Calculated results with some random noise added

Crystal, Space group, Case, Theory, Remark, Result
carbon (C), "Fd3̄m, No. 227", As_C-Be_C pair, approximate HSE06 hybrid DFT, -, pairing energy (energy released on pairing) for As_C• + Be_C× → (As_C-Be_C)• 2.79 eV
monoclinic hafnia, -, Nb_Hf-Y_Hf pair, approximate HSE06 hybrid DFT, -, pairing energy (energy released on pairing) for Nb_Hf• + Y_Hf× → (Nb_Hf-Y_Hf)• 0.1 eV
zinc-blende GaAs, F-43m, S on As's site next to a vacancy of Ga, approximate HSE06 hybrid DFT, v_Ga can rearrange into a lower defect, pairing energy (energy released on pairing) for Fermi level in the middle of the gap 1.47 eV
A-lanthana, -, F_O-N_O pair, approximate HSE06 hybrid DFT, F_O–N_O(+1) is lower with its parts further apart, pairing energy (energy released on pairing) for F_O• + N_O× → (F_O-N_O)• -0.12 eV
zinc-blende SiGe, "F4̄3m, No. 216", "Ga_Si-Sn_Ge pair, modeled as an ordered alloy", approximate HSE06 hybrid DFT, Sn_Ge(0) can rearrange into a lower defect, pairing energy (energy released on pairing) for neutral defects 0.46 eV
monoclinic gallium(III) oxide, -, Ti_Ga-Oᵢ pair, approximate HSE06 hybrid DFT, -, pairing energy (energy released on pairing) for Ti_Ga• + Oᵢ× → (Ti_Ga-Oᵢ)• 0.4 eV
4H-silicon carbide, -, Cl_C-V_C pair, approximate HSE06 hybrid DFT, Cl_C–v_C(-1) has rearranged away from the named sites, pairing energy (energy released on pairing) for Fermi level at the conduction band minimum 2.05 eV
diamond cubic Si, Fd-3m, Sn on Si's site next to interstitial Cu, approximate HSE06 hybrid DFT, -, pairing energy (energy released on pairing) for neutral defects -0.12 eV
monoclinic zirconium dioxide, "P2₁/c, No. 14", Sr_Zr-Sr_Zr pair, approximate HSE06 hybrid DFT, -, pairing energy (energy released on pairing) for Sr_Zr′′ + Sr_Zr′′ → (Sr_Zr-Sr_Zr)′′′′ -0.71 eV